These calculated values have been blurred a little, so none is exact

Formula; Symmetry; System; Theory; Result
InGaZnO4; P2/m; Hf_In-Zn_Ga pair, an ordered alloy; approximate HSE06; location of ε(+1/0) above the valence band edge 0.36 eV
cubic Y2O3; Ia-3; substitutional N on the O sublattice next to a vacancy on the O site; approximate HSE06; distance of the 0/-1 level below the conduction band 1.38 eV